Rough figures, taken from calculations and perturbed at random

β-gallium(III) oxide (C2/m, No. 12), Si_Ga–Va_Ga complex by approximate DFT-HSE06 (remark: Si_Ga–v_Ga(+2) can rearrange into a lower defect; the host may rearrange around Si_Ga–v_Ga(+2); Si_Ga–v_Ga can rearrange into a lower defect; v_Ga(+1) can rearrange into a lower defect; the host may rearrange around v_Ga(+1); v_Ga can rearrange into a lower defect) → binding energy ((Si_Ga–Va_Ga)⁺² formed from Si_Ga⁺¹ + Va_Ga⁺¹, positive if bound) -0.13 eV
wurtzite GaN (P63mc), Mn on Ga's site next to Zn on Ga's site by approximate DFT-HSE06 → binding energy ((Mn_Ga–Zn_Ga)⁺¹ formed from Mn_Ga⁺² + Zn_Ga⁻¹, positive if bound) 1.2 eV
corundum (aluminum oxide), C_O–Si_Al complex by approximate DFT-HSE06 → binding energy ((C_O–Si_Al)⁺³ formed from C_O⁺² + Si_Al⁺¹, positive if bound) -0.21 eV
ordered Hf0.5Zr0.5O2 (Pc, No. 7), La_Zr–Ta_Hf complex, ordered alloy by approximate DFT-HSE06 (remark: the host may rearrange around La_Zr–Ta_Hf(+2); the host may rearrange around La_Zr(+1)) → binding energy ((La_Zr–Ta_Hf)⁺² formed from La_Zr⁺¹ + Ta_Hf⁺¹, positive if bound) -0.18 eV
m-zirconium dioxide, Nb_Zr–Y_Zr complex by approximate DFT-HSE06 → binding energy ((Nb_Zr–Y_Zr)⁻¹ formed from Nb_Zr⁰ + Y_Zr⁻¹, positive if bound) 0.05 eV
zinc-blende SiGe (F-43m), vacancy of Ge next to interstitial H, an ordered alloy by approximate DFT-HSE06 (remark: v_Ge–H_i(0) can rearrange into a lower defect; v_Ge(-1) can rearrange into a lower defect) → binding energy ((Va_Ge–H_i)⁰ formed from Va_Ge⁻¹ + H_i⁺¹, positive if bound) 2.05 eV
AlN (aluminum nitride), Hf_Al–Si_Al complex by approximate DFT-HSE06 → binding energy ((Hf_Al–Si_Al)⁰ formed from Hf_Al⁻¹ + Si_Al⁺¹, positive if bound) 0.87 eV
Si (silicon), Al_Si–Cr_i complex by approximate DFT-HSE06 → binding energy ((Al_Si–Cr_i)⁺¹ formed from Al_Si⁻¹ + Cr_i⁺¹ + h⁺, positive if bound) 1.26 eV
MgO (Fm-3m), Sc on Mg's site next to Ti on Mg's site by approximate DFT-HSE06 → binding energy ((Sc_Mg–Ti_Mg)⁰ formed from Sc_Mg⁰ + Ti_Mg⁰, positive if bound) 1.06 eV
2H-MoS2 (P63/mmc), N on S's site next to P on S's site by approximate DFT-HSE06 (remark: N_S–P_S(-2) has its parts in two layers) → binding energy (Fermi energy at mid-gap, positive if bound) -0.05 eV
monoclinic HfO2 (P21/c), Mg on Hf's site next to S on O's site by approximate DFT-HSE06 → binding energy (neutral pair from neutral constituents, positive if bound) 3.58 eV
4H-silicon carbide, B_C–B_C complex by approximate DFT-HSE06 → binding energy ((B_C–B_C)⁻¹ formed from B_C⁻¹ + B_C⁰, positive if bound) 0.81 eV
Si2N2O (disilicon dinitride oxide) (Cmc21, No. 36), P_Si–H_i complex by approximate DFT-HSE06 (remark: some electrons of P_Si–H_i(-4) may be the host's own; P_Si–H_i(-4) may not be converged; the host may rearrange around P_Si–H_i(-4); some electrons of P_Si(-3) may be the host's own) → binding energy ((P_Si–H_i)⁻⁴ formed from P_Si⁻³ + H_i⁻¹, positive if bound) -0.19 eV
ZnTe (zinc telluride), P_Te–Va_Zn complex by approximate DFT-HSE06 (remark: P_Te–v_Zn can rearrange into a lower defect) → binding energy (Fermi energy at mid-gap, positive if bound) -0.4 eV
alpha-stannous oxide, Ga_Sn–Y_Sn complex by approximate DFT-HSE06 → binding energy (Fermi energy at mid-gap, positive if bound) 0.4 eV
cubic yttria, Al_Y–Al_Y complex by approximate DFT-HSE06 → binding energy ((Al_Y–Al_Y)⁺¹ formed from Al_Y⁰ + Al_Y⁺¹, positive if bound) 0.87 eV
InGaZnO4 (IGZO) (P2/m, No. 10), Mg_Zn–N_O complex, ordered alloy by approximate DFT-HSE06 → binding energy ((Mg_Zn–N_O)⁻¹ formed from Mg_Zn⁰ + N_O⁻¹, positive if bound) -0.33 eV
2H-WSe2 (P63/mmc), Mo on W's site next to a vacancy of W by approximate DFT-HSE06 → binding energy (Fermi energy at mid-gap, positive if bound) 0.36 eV
c-indium(III) oxide, Mg_In–Va_In complex by approximate DFT-HSE06 → binding energy (neutral pair from neutral constituents, positive if bound) 1.27 eV
GaP (gallium(III) phosphide), O_P–Si_Ga complex by approximate DFT-HSE06 → binding energy (Fermi energy at mid-gap, positive if bound) 0.19 eV
anatase (titania), Mg_Ti–H_i complex by approximate DFT-HSE06 (remark: the host may rearrange around Mg_Ti–H_i(+2); the host may rearrange around Mg_Ti(+2)) → binding energy (Fermi level at the host's own trapped hole's level, positive if bound) 0.02 eV
cubic diamond (carbon), Sn_C–C_i complex by approximate DFT-HSE06 (remark: Sn_C–C_i(-2) may not be converged) → binding energy (Fermi energy at the conduction band edge, positive if bound) 3.5 eV
h-BN (P63/mmc), Al on B's site next to C on N's site by approximate DFT-HSE06 → binding energy (neutral pair from neutral constituents, positive if bound) -0.54 eV
α-quartz silicon dioxide (P3221, No. 154), C_Si–C_Si complex by approximate DFT-HSE06 (remark: the host may rearrange around C_Si–C_Si(-2); some electrons of C_Si–C_Si(-2) may be the host's own; some electrons of C_Si(-2) may be the host's own; the host may rearrange around C_Si(-2)) → binding energy (Fermi energy at the conduction band edge, positive if bound) 1.58 eV
HfSiO4 (hafnium orthosilicate) (I41/amd, No. 141), F_O–Si_Hf complex by approximate DFT-HSE06 → binding energy ((F_O–Si_Hf)⁺¹ formed from F_O⁺¹ + Si_Hf⁰, positive if bound) 1.66 eV